Estimates for ideal, clean interfaces

Within ML-estimated r2SCAN+rVV10, Cmcm TiSi2(001) on P63/mcm Zr5Al3C(10-10) is found to have a work of separation per unit area of 3 J/m².
Within ML-estimated r2SCAN+rVV10, the cubic YPd3(110)/tetragonal Zr3Te(101) interface is found to have a work of separation per unit area of 3.1 J/m².
Within ML-estimated r2SCAN+rVV10, P6/mmm SrPd5(0001) on I-42d AgGaTe2(110) (remark: this method failed a lab check: work of separation) is found to have a work of separation per unit area of 2 J/m².
the tetragonal Cu2ZnGeTe4(001)/orthorhombic PtGeSe(010) interface was studied in ML-estimated r2SCAN+rVV10, where its work of separation per unit area equals 0.8 J/m².